Estimates only: a machine-learned model predicted what each named method would give, and no value below is a calculation or measurement. Some random noise has been added.

Density functional theory with ML-estimated HSE06 puts the defect-pair binding energy for the P-on-O substitution with an interstitial Li atom as its nearest neighbour in cuprite Cu2O (remark: all defects neutral) at 1.60 eV.
[ML-estimated HSE06] The pairing energy (isolated neutral defects minus neutral pair, positive if bound) for an extra B atom between lattice sites next to Sb substituting for O in GeO2 (P3121) is 3.08 eV.
What does ML-estimated HSE06 give for the defect-pair binding energy of Si3N4 (P63/m) with the Bi-on-N substitution sitting right next to the Br_N substitutional defect (remark: all defects neutral)? about 0.2 eV.
ML-estimated HSE06 | the Pd_Zr substitutional defect paired with the Hf vacancy at nearest-neighbour distance in HfZrO4 (Pc) | binding energy (cost of moving the two defects far apart, all species neutral) | 0.47 eV
Applied to a pair of adjacent defects in CaF2 (Fm-3m) comprising interstitial Nb and Se on the F sublattice, ML-estimated HSE06 gives the binding energy (drop in energy from two distant neutral defects to one neutral pair) as 5.94 eV.
Note on tetragonal SrTiO3 containing one La atom in place of a host Sr atom and an extra S atom between lattice sites as nearest neighbours (remark: all defects neutral): binding energy with ML-estimated HSE06 is 2.41 eV.
Checked the ML-estimated HSE06 pair binding energy (energy of the isolated neutral defects minus that of the neutral pair) for a pair of adjacent defects in La2O3 (P-3m1) comprising one Mn atom in an interstitial position and one Al atom in an interstitial position and got 0.7 eV.
The defect binding energy (pair and separate parts all uncharged, positive means bound) obtained with ML-estimated HSE06 for the Be_Al substitutional defect with the S_N substitutional defect as its nearest neighbour in wurtzite AlN is about 6.4 eV.
The short answer is that the ML-estimated HSE06 defect-pair binding energy for an empty O lattice site in the first coordination shell of one La atom in place of a host Y atom in Y2O3 (remark: all defects neutral) is about 0.4 eV.
The ML-estimated HSE06 value of the binding energy (neutral pair relative to its separate neutral parts, positive if bound) for the 1NN complex of the Sc_In substitutional defect with one Na atom in an interstitial position in InP is 0.3 eV.
Method: ML-estimated HSE06; property: neutral-pair binding energy (positive when the pair is more stable than its separate neutral parts); structure: the nearest-neighbour configuration of Si at a site normally held by O and the Ni_In substitutional defect in In2O3; value: 2.7 eV.
At the ML-estimated HSE06 level, the neutral binding energy (referenced to the two isolated neutral defects, positive if pairing is favoured) for the Li interstitial and the Mo_i defect on neighbouring sites in hexagonal La2O3 is about 0.91 eV.
In this work, the defect binding energy (pair and separate parts all uncharged, positive means bound) for a single Ru interstitial next to the P-on-S substitution in bulk 2H-MoS2 at the ML-estimated HSE06 level is about 1.59 eV.
We report the ML-estimated HSE06 defect binding energy (pair and separate parts all uncharged, positive means bound) for one Cr atom adsorbed on the sheet directly beside C at a site normally held by Se in monolayer MoSe2 as about 1.9 eV.
The ML-estimated HSE06 neutral-pair binding energy (positive when the pair is more stable than its separate neutral parts) for tetragonal SrTiO3 containing P occupying one O site and one Ga atom in place of a host Ti atom as nearest neighbours is 1.60 eV.
Result for a defect pair in polar orthorhombic HfO2 with vanadium substituting for Hf next to a vacant O site (remark: all defects neutral), ML-estimated HSE06 level, defect-defect binding energy: 0.4 eV.
According to ML-estimated HSE06, the binding energy (energy released when two neutral defects form a neutral pair) for crystalline InGaZnO4, with Ga and Zn ordered in rows containing Cr at a site normally held by In and Bi occupying one Ga site as nearest neighbours equals 0.7 eV.
